compound & space group & method & estimated E$_{g}$ (with SOC) [eV] \\
\hline
RbNaTl2Br8 & I-4 & ML-HSE06 & 2.62 \\
Ca4AuSb3 & P212121 & ML-HSE06 & 0.67 \\
Hf$_{4}$SiP$_{3}$ & P$\bar{3}$m1 & ML-r2SCAN & 0.00 \\
HgGaPSe & Pmm2 & ML-HSE06+D3 & 0.89 \\